These calculated values have been blurred a little, so none is exact

{"formula": "Nb (columbium)", "case": "vacancy-assisted diffusion of substitutional germanium on niobium sites", "xc": "approximate r2SCAN", "migration barrier (in all three dimensions) [eV]": 0.61}
{"formula": "monoclinic zirconium oxide", "case": "vacancy-tantalum pair (V_Zr–Ta_Zr)", "xc": "approximate HSE06", "remark": "the host may rearrange around Ta_Zr–v_Zr(0); the host may rearrange around v_Zr(-1); v_Zr can rearrange into a lower defect", "binding energy (positive if they attract) (Ta_Zr(+1) + v_Zr(-1) → Ta_Zr–v_Zr(0)) [eV]": 0.34}
{"formula": "diamond (carbon)", "case": "magnesium-beryllium pair (Mg_C–Be_C)", "xc": "approximate HSE06", "transition level above valence band (+1/0) [eV]": 0.23}
{"formula": "rutile GeO2", "sg": "P42/mnm", "case": "vacancy of O next to a vacancy of O", "xc": "approximate HSE06", "remark": "at or just beyond a band edge in HSE06", "transition level above valence band (0/-2) [eV]": 4.36}